Surrogate-model predictions

With surrogate HSE06, we obtain for Fe at a site normally held by Ga immediately neighbouring one Fe atom in place of a host Ga atom in β-Ga2O3 a binding energy for Fe_Ga(0) + Fe_Ga(+1) → Fe_Ga–Fe_Ga(+1) of 0.13 eV. With ML-estimated HSE06, we obtain for Re in place of one C atom next to Sb at a Si site in 3C-SiC a binding energy (positive if they attract) (Re_C(0) + Sb_Si(+1) + e⁻ → Re_C–Sb_Si(0)) of 0.59 eV. With ML-HSE06, we obtain for a complex of a V_Hf vacancy and an extra, interstitial nitrogen atom in monoclinic HfO2 a defect-pair binding energy for v_Hf(0) + N_i(+3) → v_Hf–N_i(+3) of 3.47 eV.